formula, functional, valence band offset Ev(film) − Ev(substrate) [eV]
CaSnF₆(01-12)/SrO₂(001) heterointerface, ML-r2SCAN+rVV10 with HSE06 band edges, -5.28
monoclinic ZrO₂(110)/CuInSe₂(103) heterointerface, ML-r2SCAN+rVV10 with HSE06 band edges, -2.83
Li₃P(0001)/Mg₂Ge(110) heterointerface, ML-r2SCAN+rVV10 with HSE06 band edges, -0.98
Fm-3m Rb2S(111) on Fm-3m SnTe(111), ML-r2SCAN+rVV10 with HSE06 band edges, -1.66